{"formula": "NaSr2IO6", "sg": "P21/c", "xc": "ML-r2SCAN", "modulus of rigidity (G) [GPa]": 48}
{"formula": "Sr2Ca2AlAg7Pd6", "sg": "P31m", "xc": "ML-r2SCAN", "modulus of rigidity (G) [GPa]": 27}
{"formula": "Li6Zn6CoSi9Pt15", "sg": "I4/mmm", "xc": "ML-r2SCAN", "modulus of rigidity (G) [GPa]": 53}
{"formula": "Li8Y7LuO16", "sg": "P21/c", "xc": "ML-r2SCAN", "modulus of rigidity (G) [GPa]": 61}